Estimated by a model fitted to DFT

trigonal Ta$_{2}$C(01-11)/α-Ta(111) interface by ML-estimated r2SCAN+rVV10 -> interface separation energy 4.12 J/m^2
fluorite ThO$_{2}$(110)/cubic Cu$_{3}$TaSe$_{4}$(110) interface by ML-estimated r2SCAN+rVV10 -> interface separation energy 0.89 J/m^2
orthorhombic Nb$_{2}$B$_{3}$(010)/tetragonal CoPt(001) interface by ML-estimated r2SCAN+rVV10 -> interface separation energy 4.38 J/m^2
fcc Co(111)/cubic ZrRh$_{3}$(100) interface by ML-estimated r2SCAN+rVV10 -> interface separation energy 4.3 J/m^2
MAX-phase Zr$_{2}$InN(10-10)/tetragonal TaAs(001) interface by ML-estimated r2SCAN+rVV10 -> interface separation energy 2.14 J/m^2
orthorhombic SrNbO$_{3}$(010)/cubic Nb$_{3}$Ge(100) interface by ML-estimated r2SCAN+rVV10 -> interface separation energy 2.7 J/m^2
Zn(0001)/Pd-terminated PdCoO$_{2}$(0001) (delafossite type) interface by ML-estimated r2SCAN+rVV10 (remark: this method has passed no lab check, and failed one on pairs that react) -> work of interfacial separation per unit area 3.73 J/m^2
fcc Au(100)/monoclinic As$_{2}$S$_{3}$(010) interface by ML-estimated r2SCAN+rVV10 (remark: this method failed a lab check: work of separation) -> interface separation energy 0.6 J/m^2
Sc(0001)/TiB(101) (FeB type) interface by ML-estimated r2SCAN+rVV10 (remark: this method has passed no lab check, and failed one on pairs that react) -> work of interfacial separation per unit area 3.9 J/m^2
monoclinic Ti$_{8}$Se$_{3}$(001)/trigonal Sc$_{2}$C(01-11) interface by ML-estimated r2SCAN+rVV10 -> interface separation energy 2.33 J/m^2
D022 NbGa$_{3}$(101)/CsCl-type PrCd(100) interface by ML-estimated r2SCAN+rVV10 -> interface separation energy 2.82 J/m^2
D03 Fe$_{3}$Al(100)/bcc Cs(100) interface by ML-estimated r2SCAN+rVV10 -> interface separation energy 0.57 J/m^2
CuZn(110)/B-terminated TiB$_{2}$(0001) (aluminium diboride type) interface by ML-estimated r2SCAN+rVV10 (remark: this method has passed no lab check, and failed one on pairs that react) -> work of interfacial separation per unit area 3.68 J/m^2
Cmcm Pd3S(110) on Cmcm NbB(001) by ML-estimated r2SCAN+rVV10 -> interface separation energy 4.17 J/m^2
Pm-3m SrMg(111) on R-3m Bi2Te3(0001) by ML-estimated r2SCAN+rVV10 (remark: this method failed a lab check: work of separation) -> interface separation energy 1.65 J/m^2
monoclinic AlNbO$_{4}$(001)/monoclinic Ga$_{2}$O$_{3}$(100) interface by ML-estimated r2SCAN+rVV10 -> interface separation energy 0.89 J/m^2
rhombohedral RbLaO$_{2}$(0001)/cubic Na$_{2}$Se(110) interface by ML-estimated r2SCAN+rVV10 -> interface separation energy 0.2 J/m^2
C2/m Nb2Se(001) on I4/mmm Pt2Si(100) by ML-estimated r2SCAN+rVV10 -> interface separation energy 1.59 J/m^2
tetragonal BiOCl(001)/hexagonal WS$_{2}$(0001) interface by ML-estimated r2SCAN+rVV10 -> interface separation energy 0.25 J/m^2
hexagonal Re(10-11)/monoclinic ScAl$_{3}$N$_{4}$(010) [wurtzite (11-20)] interface by ML-estimated r2SCAN+rVV10 (remark: this method failed a lab check: work of separation) -> interface separation energy 2.93 J/m^2
CsCl-type TbZn(100)/orthorhombic Pd$_{3}$Te$_{2}$(010) interface by ML-estimated r2SCAN+rVV10 -> interface separation energy 3.32 J/m^2
hexagonal Nb$_{4}$AlC$_{3}$(0001)/cubic TiC(100) interface by ML-estimated r2SCAN+rVV10 -> interface separation energy 3.88 J/m^2
TiAl(101)/HfO$_{2}$(001) (baddeleyite structure) interface by ML-estimated r2SCAN+rVV10 (remark: this method failed a lab check: a work of adhesion's change between two substrates) -> work of interfacial separation per unit area 1.96 J/m^2
P-3m1 Ag2F(10-10) on P42/mnm IrO2(100) by ML-estimated r2SCAN+rVV10 -> interface separation energy 1.31 J/m^2
CsCl-type LiTl(110)/cubic CsBr(110) interface by ML-estimated r2SCAN+rVV10 (remark: this method failed a lab check: work of separation) -> interface separation energy 0.4 J/m^2
Fm-3m PbSe(100) on I4/mcm TlInTe2(110) by ML-estimated r2SCAN+rVV10 -> interface separation energy 0.52 J/m^2
tetragonal HfH$_{2}$(101)/cubic Laves phase YNi$_{2}$(110) interface by ML-estimated r2SCAN+rVV10 -> interface separation energy 3.04 J/m^2
hexagonal Hf$_{2}$S(10-12)/tetragonal Nb$_{4}$O$_{5}$(100) interface by ML-estimated r2SCAN+rVV10 -> interface separation energy 3.52 J/m^2
rock-salt TbAs(100)/orthorhombic BaPd(010) interface by ML-estimated r2SCAN+rVV10 -> interface separation energy 1.01 J/m^2
P63/mmc Ti(10-11) on Fd-3m LuRh2(110) by ML-estimated r2SCAN+rVV10 -> interface separation energy 5.01 J/m^2
body-centered tetragonal In(101)/trigonal BaMg$_{2}$Bi$_{2}$(10-11) interface by ML-estimated r2SCAN+rVV10 (remark: this method failed a lab check: work of separation) -> interface separation energy 0.66 J/m^2
cubic AlP(110)/spinel Ag$_{2}$MoO$_{4}$(110) interface by ML-estimated r2SCAN+rVV10 -> interface separation energy 1.57 J/m^2